Machine-learning estimates, not calculations

compound	system	method	remark	charge-state transition level (4−/2−) referenced to the VBM [eV]
baddeleyite-type hafnium dioxide	potassium–lutetium complex (KHf–LuHf)	ML-predicted hybrid DFT (HSE06)	shallow levels aren't counted	2.17